Estimates, from a fitted model

Columns: ML-estimated Debye temperature Θ_D [K]; ML-estimated bulk modulus [GPa]
CuPRu₂ is 347 217
Ag₃Mg₂SbO₆ is 355 124
Ta4GeC3O11 is 406 117
La7Cd3 is 156 34.1
ordered Si₀.₅Sn₀.₅Ni₂ is 351 170
Ga₂Ag₂SO₃ is 270 84
LaSbSeSO is 223 54
Pt₀.₉₈O₀.₀₂ is 232 286
TaSnIr₂ is 233 227
Cd2Al is 216 60
CrGaFe₀.₅₉Co₁.₄₁ (F4̄3m, #216) is 398 182
Cr₁.₉Se₀.₁As is 356 112
Yb₂Zr₂O₇ is 506 182
Ag₂As₂O₇ is 279 50.0
PdGe₂Sb₃ is 246 78
GeInSeTe is 174 34.5